Rough figures, taken from calculations and perturbed at random

1. wurtzite AlN (space group P63mc), O on N's site next to S on N's site: approximate HSE Eb for Fermi level at the conduction band minimum (isolated defects minus complex) 0.72 eV
2. ferroelectric orthorhombic HfO2, N_{O}-Sr_{Hf}: approximate HSE Eb for N_{O}^2+ + Sr_{Hf}^2- → (N_{O}–Sr_{Hf})^0 (isolated defects minus complex) 1.25 eV
3. wurtzite GaN (space group P63mc), interstitial F next to interstitial F: approximate HSE (remark: the host may rearrange around F_i–F_i(+1)) charge-state transition level (+/-) referenced to the VBM 1.8 eV
4. alpha-quartz SiO2 (space group P3221), C on O's site: approximate HSE charge-state transition level (0/-) referenced to the VBM 5.23 eV